## TlYS₂ (space group R3̄m), (022̄1) facet, from the bulk band edges
ML-r2SCAN+rVV10 results
ionization potential (IP): 4.70 eV

## Co₂₄Al₅ (space group I4̄3m)
ML-DFT-r2SCAN results
remark: without LO-TO splitting
highest-frequency Γ mode without LO–TO splitting: 372 cm⁻¹

## melt-quenched amorphous Te-La-Se-In (23 at.% La, 21 at.% Se and 17 at.% In, balance Te)
ML-r2SCAN+rVV10 results
remark: a learned potential made the glass
E_form: -1.02 eV atom⁻¹

## CdInAg₂Sn (space group R3m), V_{Cd}[0], μ_Cd at the Cd-rich limit
ML-DFT-r2SCAN results
formation enthalpy: 0.47 eV

## Sr5Al4Co5F32 (space group P-1)
ML-DFT-r2SCAN results
electron effective mass: 48 m₀

## Ta₃AlC₂ (space group P6₃/mmc), V_{Al}[0], μ_Al at the Al-rich limit
ML-DFT-r2SCAN results
formation enthalpy: 3.05 eV

## junction between SrSnO₃ and Ba₀.₅Pb₀.₅SnO₃, coherently strained to (001)-oriented BiAl₀.₂₅Sc₀.₇₅O₃
an ML model of a dielectric-dependent hybrid + spin-orbit coupling results
remark: this method failed a lab check
valence-band offset (first layer minus the second layer): -0.82 eV

## Hf2Si3 (space group Fdd2), neutral Hf vacancy, Hf-rich
ML-DFT-r2SCAN results
formation enthalpy: 3.62 eV

## Sb₂Pu₃ (space group I422)
ML-DFT-r2SCAN results
K_0: 54 GPa

## MgHgSn₂As₄ (space group I4̄), Al_{Mg}
ML-DFT-HSE06 results
remark: further charges may be stable
donor level (+1/0) above E_v: 0.43 eV

## monolayer h-BN on 1T-TaS2
ML-r2SCAN+rVV10 with HSE06 band edges results
remark: this method failed a lab check
E_c − E_F at the interface: 3.93 eV

## K₃AsTeSeS₂ (space group Pnma)
ML-GW (G₀W₀@r2SCAN) results
predicted VBM–CBM gap: 3.52 eV

## YCuP₂O₈ (space group P1)
ML-DFT-r2SCAN results
electron effective mass: 6.0 m₀

## KNa₂BO₃ (space group Pmmn), F_{O}
ML-r2SCAN with HSE06 band edges results
remark: further charges may be stable
donor level (+1/0) above E_v: 4.03 eV

## 4H-SiC (0001) with a K overlayer
ML-r2SCAN with HSE06 band edges results
remark: this method failed a lab check
E_c − E_F at the interface: 0.94 eV

## MoSiC₂ (space group P6₃mc), (112̄0) facet
ML-DFT-PBEsol results
surface energy: 2.63 J m⁻²

## Rh (111)/Ti-terminated 312 MAX-structured Ti₃AlC₂ (0001) interface
ML-r2SCAN+rVV10 results
remark: this method failed a lab check
interfacial work of separation: 6.10 J m⁻²

## Ba₂CdP₂ (space group Cmc2₁)
ML-r2SCAN and r2SCAN+rVV10 results
low-frequency dielectric constant: 17.4

## melt-quenched amorphous silicon magnesium oxide (Si₀.₅₁Mg₀.₄₉O₁.₅₁)
ML-DFT-r2SCAN results
remark: a learned potential made the glass
predicted electronic band gap taking tail states into account: 4.26 eV

## SrGeN2 (space group Cmce), N vacancy
ML-DFT-HSE06 results
remark: further charges may be stable
donor level (+1/0) above E_v: 2.34 eV

## AlGaP₂ (space group R3m)
ML-HSE06+D3 results
remark: without LO-TO splitting
highest-frequency Γ mode without LO–TO splitting: 454 cm⁻¹

## junction between CdSe and GaAsSb (Sb fraction 0.4375), coherently strained to (110)-oriented InAs₀.₃₁₂₅P₀.₆₈₇₅
ML-HSE06 + spin-orbit coupling results
remark: this method failed a lab check
conduction-band offset (second layer minus the first layer): 0.28 eV

## Gd(SO4)Br (space group P21)
ML-DFT-r2SCAN results
remark: without LO-TO splitting
highest-frequency Γ mode without LO–TO splitting: 1242 cm⁻¹

## BaPt₃Si (space group P4mm)
ML-DFT-r2SCAN results
predicted VBM–CBM gap: 0.00 eV

## amorphous Ta56Ir25Si19
ML-DFT-r2SCAN results
remark: a learned potential made the glass; the modulus is about 15% above a fully relaxed glass's
Young's modulus: 187 GPa

## YGe₃ (010) (Cmcm)/CaMg₂N₂ (0001) (P3̄m1) junction
ML-r2SCAN+rVV10 results
remark: this method failed a lab check
interfacial work of separation: 1.28 J m⁻²

## CsTmO2 (space group R-3m), tin-for-thulium substitution, in the growth limit that most favours this defect
ML-r2SCAN with HSE06 band edges results
remark: further charges may be stable
formation energy with the Fermi level at midgap: 0.34 eV

## Zr3Al2B2 (space group Cmmm)
ML-DFT-r2SCAN results
ρ(300 K): 30.6 uOhm cm

## Ti (0001)/orthorhombic perovskite-structured NaTaO₃ (120) interface
ML-r2SCAN+rVV10 results
remark: this method failed a lab check
interfacial work of separation: 2.46 J m⁻²

## Tl₁₀Si₃Ge₂Se₃S₂ (space group I4̄2d), (110) facet
ML-RPBE results
sulfur adsorption energy calculated with the RPBE functional: -0.35 eV

## Cu₃Tc on an a-SiO₂ substrate
ML-DFT-r2SCAN results
remark: a learned potential made the glass; this method failed a lab check
effective gate work function φ_m,eff: 4.05 eV

## RbSn₆Te₈ (space group Immm), (011) facet
ML-r2SCAN+rVV10 results
work function Φ: 4.32 eV